Approximate values: calculated results with some random noise added.

The short answer is that the approximate r2SCAN+rVV10 with HSE06 band edges valence offset (film less substrate) for a cubic GeTe(111)/Ag₂BaSnSe₄(010) junction is 0.5 eV.
The predicted valence offset (film less substrate) for a TmN(100)/MoO₃(100) junction (remark: 4f levels left out), using approximate r2SCAN+rVV10 with HSE06 band edges, is 3.03 eV.
The valence offset (film less substrate) that approximate r2SCAN+rVV10 with HSE06 band edges assigns to a rhombohedral Al₂O₃(0001)/NaBr(110) junction is about -1.37 eV.
Approximate r2SCAN+rVV10 with HSE06 band edges predicts the valence offset (film less substrate) for an InGaZnO₄(112̄0)/GeSe(100) junction to be -2.28 eV.
With exchange and correlation described by approximate r2SCAN+rVV10 with HSE06 band edges, the valence offset (film less substrate) for a ScAl₃N₄(010) [wurtzite (11-20)]/BiO₂(100) junction is about 0.15 eV.
The approximate r2SCAN+rVV10 with HSE06 band edges number for the valence offset (film less substrate) of a BAs(111)B/ZrSiO₄(100) junction is 4.73 eV.
If you need the valence offset (film less substrate) for a CsHgF₃(110)/cubic ZnS(110) junction, approximate r2SCAN+rVV10 with HSE06 band edges gives -1.54 eV.
[approximate r2SCAN+rVV10 with HSE06 band edges] The valence offset (film less substrate) for a BeSiN₂(010)/KLaTe₂(101̄4) junction is -1.08 eV.
The valence offset (film less substrate) that approximate r2SCAN+rVV10 with HSE06 band edges assigns to P31c Si3N4(10-10) on I-42m Zr3GeO8(101) is 1.15 eV.
Modelling an AlInN₂(010) [wurtzite (10-10)]/SrWO₄(101) junction with approximate r2SCAN+rVV10 with HSE06 band edges, one finds that the valence offset (film less substrate) is 2.23 eV.
Note that the approximate r2SCAN+rVV10 with HSE06 band edges valence offset (film less substrate) for a Cu₂SiS₃(010)/AlSb(110) junction is -0.33 eV.
